Estimates, from a fitted model

For each compound: ML-estimated index of refraction; ML-estimated average volume per atom [Å³]; ML-estimated fundamental band gap [eV]; ML-estimated Debye θ [K]
Ba1 Cl3 Li1 | 1.74, 24, 7.9, 260
La10 O21 Sr6 | 2.01, 16.9, 5.0, 360
KVH2O4 | 1.71, 12.7, 3.3, 320
Cs1.4Li0.6MgC2O6 | 1.61, 13.9, 6.4, 320
F2 Ni3 O4 Si1 | 1.79, 10.4, 4.6, 560
Ag1 K3 Mo2 O8 (C2/c) | 1.80, 16.9, 3.5, 240
CdSe0.05S0.95 | 2.36, 25, 2.4, 210
Ca1 F13 H1 Sb2 | 1.36, 14.9, 6.4, 230
MnNa6NiSb2Se8 | 2.55, 25, 1.4, 200
Ga6 Ge1 Pt1 Se16 Zn3 | 2.76, 24, 1.9, 240
Ag2 Mn2 O16 S3 W2 | 1.90, 13.2, 3.0, 300
Ca5 Cr2 H12 O20 Sc2 | 1.80, 10.4, 3.2, 450
Ag2 C1 Ca1 Cl1 O3 | 1.92, 15.0, 3.3, 240
Cu2 I4 Sr1 | 2.17, 34, 3.4, 130
O12 Rb2 S3 Zn2 | 1.57, 14.5, 6.4, 320
Na2Mg2S3O12 | 1.54, 11.6, 7.9, 520